film of FeAl₆(001) (Cmcm) on SnSe₂(0001) (P3̄m1) by ML-r2SCAN+rVV10 (remark: this method failed a lab check) => W_sep 2.32 J/m2